| Compound | Symmetry | Case | Method | Remark | Result |
|---|---|---|---|---|---|
| CoSnMoO6 | P42nm | - | ML-r²SCAN+U | - | shear modulus μ 89 GPa |
| rhombohedral RhSbS₃ | R3̄, rhombohedral | (41̄3̄2) face, from the bulk band edges | ML-r2SCAN | - | valence band maximum below the vacuum level 5.25 eV |
| LiMgAs | P-6m2 | - | ML-r2SCAN | - | bulk modulus K 49.4 GPa |
| trigonal Al₂TaS₆ | P3̄1m, trigonal | - | ML-r2SCAN | - | predicted bandgap energy 0.00 eV |
| scheelite-type LiYF₄(112)–Sb(0001) interface | - | - | ML-r²SCAN+rVV10 with HSE06 band edges | - | Ec − EF at the interface 4.32 eV |
| orthorhombic Mn₅FeIr₃ | Cmcm, orthorhombic | Ir_Fe–Fe_Ir double antisite, charge: 0 | ML-r2SCAN | - | ΔE for site exchange of a nearby atom pair 0.06 eV |
| Cu2HgSnS4 | I-42m | interstitial H, in the growth that favours it most | ML-r²SCAN with HSE06 band edges | further charges may be stable | ΔHf (EF = E_VBM + Eg/2) 1.14 eV |
| Zn₂SiO₄-I | - | - | ML-r2SCAN | - | static dielectric constant κ 6.9 |
| monoclinic MoF₅ | C2/c, monoclinic | - | ML-r²SCAN+U | without LO-TO splitting | highest optical phonon frequency at Γ 761 cm^-1 |
| non-crystalline (Sc₂O₃)₀.₇(Al₂O₃)₀.₃ | - | - | ML-r²SCAN+rVV10 | a learned potential made the glass | mass per unit volume 3.65 g cm⁻³ |
| monoclinic Sr₄YFe₂SbO₁₁ | Cm, monoclinic | - | ML-PBEsol+U | - | static dielectric constant κ 24.1 |
| tetragonal AuSiNS | P4/nnc, tetragonal | (112) face, from the bulk band edges | ML-r2SCAN | - | valence band maximum below the vacuum level 5.80 eV |
| Ag₃PS₄(110) with a Hf₃Ge(100) overlayer | - | - | ML-r²SCAN+rVV10 with HSE06 band edges | this method failed a lab check | Ec − EF at the interface 1.23 eV |
| cubic Sc₃HgC | Pm3̄m, cubic | (110) face | ML-r2SCAN | - | E_surf 1.62 J m-2 |
| non-crystalline (SnO₂)₀.₄₈₈(ZnO)₀.₃₄₉(In₂O₃)₀.₁₆₃ | - | - | ML-r²SCAN+rVV10 | a learned potential made the glass | Young's modulus 114 GPa |
| monoclinic Hf₆Ce₂OS | C2/m, monoclinic | - | ML-r2SCAN | - | plasma energy ħω_p 1.96 eV |